Q: What does ML-r2SCAN give for an orthorhombic Zn2Be3S5(150) slab [Cmc21, #36]?
A: The surface energy is 0.6 J/m².

Q: What does ML-r2SCAN+rVV10 give for tetragonal Na2GaAlS4 [I-4, #82] (remark: without LO-TO splitting)?
A: The highest zone-center phonon is 445 cm⁻¹.

Q: What does ML-DD-RSH-CAM give for Mg on Y's site in Y3CuGeS7 [P63] (remark: further charges may be stable)?
A: The transition level above valence band (+1/0) is 0.4 eV.

Q: What does ML-r2SCAN give for amorphous Sn0.6Si0.25Pb0.15O1.85 (remark: a learned potential made the glass)?
A: The static dielectric constant is 12.

Q: What does ML-r2SCAN+rVV10 give for tetragonal AgMnAsS3 [P4322, #95] (remark: without LO-TO splitting)?
A: The highest zone-center phonon is 362 cm⁻¹.

Q: What does ML-r2SCAN+rVV10 give for the Co(0001)/TiS3 monolayer contact?
A: The unrelaxed work of separation is 2.5 J/m².

Task: estimate the ML-r2SCAN+rVV10 result for β-NaFeO2-structured LiGaO2(100) covered by RuAl(110) (remark: this method failed a lab check).
Answer: work of separation 2.0 J/m²

Task: estimate the ML-r2SCAN result for crystalline YZrN2 on a-ZrO2 (remark: a learned potential made the glass).
Answer: unrelaxed work of separation 2.6 J/m²